ML estimates (not simulated directly)

monolayer SnS on VS2 was studied in ML-r2SCAN+rVV10, where its Wad (unrelaxed) equals 0.40 J/m2.
Within ML-r²SCAN, the (01-12) surface of Ca9Sn3O2 (P-3m1, trigonal) is found to have a valence band maximum below the vacuum level of 2.00 eV.
Within an ML model of the study of a defect (r2SCAN, against HSE06's band edges, with one trapped carrier's self-interaction removed), a substitutional Bi impurity at the W site (BiW) in Hg7W4O19 (C2/m, monoclinic) (remark: further charges may be stable) is found to have a defect formation energy for a midgap Fermi level, minimized over the allowed atomic chemical potentials of 2.85 eV.
The (1 1 0) surface of Y3In24Ge2Bi22Te3 (I4mm, tetragonal) was studied in ML-RPBE, where its RPBE-calculated hydrogen adsorption energy ΔE_H* equals -0.01 eV.
Within ML-r2SCAN+rVV10, amorphous Ti-doped HfO2 (2 cation % Ti) (remark: a learned potential made the glass) is found to have a formation energy of -3.73 eV atom⁻¹.
Within an ML model of a dielectric-dependent hybrid + spin-orbit coupling, β-Al1.5In0.5O3/β-Al1.25In0.5Ga0.25O3 on β-In0.25Ga1.75O3(001) (remark: this method failed a lab check) is found to have a valence band discontinuity ΔEv (positive if higher in the first layer) of -0.13 eV.
a-SiAlYON (27.9 at.% Si, 6.8 at.% Al, 3 at.% Y, 46.1 at.% O and 16.2 at.% N) was studied in ML-r²SCAN (remark: a learned potential made the glass), where its formation energy equals -2.45 eV atom⁻¹.
Within ML-r2SCAN with HSE06 band edges, Ga on Ti's site in Ba4Ti3O10 (Fmm2) (in the growth that favours it most) (remark: further charges may be stable) is found to have a ΔHf (EF = E_VBM + Eg/2) of 0.15 eV.
The (10-14) surface of HfTi2N2 (R-3m) was studied in ML-r²SCAN, where its surface energy σ equals 1.87 J/m2.
The (0001) surface of Sc4CoGa2 (R-3m, rhombohedral) was studied in an ML model of the study of adsorption in HSE06+D4 (starting from r2SCAN's structures), where its adsorption energy E_ads of H2O calculated using HSE06 with the D4 dispersion correction equals -0.99 eV.
Paired Sb-on-Ga and Ga-on-Sb antisites in La8Ga2Sb (C2/m, monoclinic) (charge: 0) was studied in ML-r²SCAN, where its defect formation energy E_form of a closely spaced antisite pair equals 0.31 eV.
Within an ML model of the study of a defect (r2SCAN, against HSE06's band edges), Br in an interstitial position (Br_i) in Sr9HfTa3As2O22 (Cc, monoclinic) (remark: further charges may be stable) is found to have a defect formation energy for a midgap Fermi level, minimized over the allowed atomic chemical potentials of 2.10 eV.
Within ML-r2SCAN+rVV10 with HSE06 band edges, Fd-3m LiZn(100) on I4mm BaSrTi2O6(110) [perovskite (100)] (remark: this method failed a lab check) is found to have an electron injection barrier of 0.11 eV.
The (10-11) surface of Pb3SnO8 (P3_221, trigonal) was studied in ML-RPBE, where its RPBE-calculated chlorine adsorption energy ΔE_Cl* equals 0.60 eV.
manganese(II) sulfide (MnS) (P6_3mc, hexagonal) was studied in ML-r2SCAN+rVV10, where its isotropic average of the lattice thermal conductivity tensor at room temperature without isotopic disorder (phonon Boltzmann equation, r2SCAN meta-GGA) equals 15.4 W/(m K).
ZnHfN2 (R-3m) (at 300 K) was studied in ML-r²SCAN, where its isotopically pure lattice thermal conductivity equals 6.2 W/(m K).
Within ML-r2SCAN+rVV10 with HSE06 band edges, the HfSiS–h-BN monolayer interface (remark: this method failed a lab check) is found to have an electron injection barrier of 3.63 eV.
Cs2CaCl4 (Pnma, orthorhombic) was studied in ML-r²SCAN, where its electronic dielectric permittivity εel (r2SCAN meta-GGA) equals 2.44.
a Ga4GeO8(20-1)/Ba2ZrS4(001) heterostructure was studied in ML-r2SCAN+rVV10 with HSE06 band edges, where its valence band discontinuity ΔEv (positive if higher in the film) equals -3.16 eV.
Within ML-r²SCAN, a dilute Te solute in Pt (Fm-3m) is found to have a ΔH_sol (elemental solute reference) of 0.65 eV.
Within ML-r²SCAN, Lu2MgCrAu4S8 (C2/c, monoclinic) is found to have a total (electronic + ionic) dielectric constant of 11.9.
a-Te-Si-Sb-Se (19 at.% Si, 11 at.% Sb and 7 at.% Se, balance Te) was studied in an ML model of a learned potential, where its mass density (ρ) equals 4.81 g/cm³.
Li in an interstitial position (Li_i) in Na2AgPS4 (Pmn2_1, orthorhombic) (at the allowed chemical potentials that minimize its formation energy) was studied in ML-r2SCAN with HSE06 band edges (remark: further charges may be stable), where its ΔHf (EF = E_VBM + Eg/2) equals 1.25 eV.
Within ML-r²SCAN, H in Ag at 700 K is found to have a free energy of solute segregation to grain boundaries of 0.01 eV.